# Machine-learning estimates for materials that may not exist (not first-principles results)

Calculations on Ta2Zn3O3 (Pmmm) with ML-r2SCAN meta-GGA yield a lowest free-carrier plasma energy of 1.98 eV.